crystal  space group  method  gap slope with pressure [meV/GPa]
monoclinic La₂Zr₃Sn₅O₂₀  P2₁, #4  ML-r2SCAN  32
monoclinic Sn₇H₅Cl₂O₂Re  P2₁/m, #11  ML-r²SCAN+rVV10  -104
monoclinic Si₂H₁₄B₂N₂  P2₁/c, #14  ML-r²SCAN+rVV10  -59
trigonal SrMgVF₆  P3̄1c, #163  ML-r²SCAN+U  24
FrGd2F7  Cmmm  ML-r2SCAN  48
monoclinic CeRuO₄Br  Pc, #7  ML-r²SCAN+U  1
Sn2As3SN2O6  P42/mbc  ML-r2SCAN  -79
tetragonal Cs₃Li₂GaMo₄O₁₆  I4̄2d, #122  ML-r2SCAN  7
monoclinic Sr₈Bi₈O₁₉  P2₁/m, #11  ML-r2SCAN  -36
orthorhombic Mg₂CdS₃  Fdd2, #43  ML-r2SCAN  66
orthorhombic LaP₃O₉  C222₁, #20  ML-r2SCAN  87
cubic MgTi₆Sb₈O₂₅  I4̄3d, #220  ML-r2SCAN  -13